Machine-learning estimates, not calculations

NbTe₄(100)/LaBi(100) junction by estimated r2SCAN+rVV10 → work of separation 0.72 J/m²
NiMnSb(111)/YPt₃(110) junction by estimated r2SCAN+rVV10 → work of separation 4.23 J/m²